| formula | space group | theory | total integrated IR intensity [km/mol] |
|---|---|---|---|
| MgSi2B2N5 | #44 | ML-r2SCAN | 11411 |